Surrogate-model predictions

Crystal & Symmetry & Case & Theory & Result \\
\hline
Al2O3 & - & interstitial Mo in the +6 charge state, θ-phase & ML-estimated r2SCAN & rate-limiting migration barrier 2.54 eV \\
ZrO2 & P42/nmc & Ar migration by the interstitial mechanism, tetragonal, charge 0 & surrogate HSE06 & migration barrier 1.28 eV \\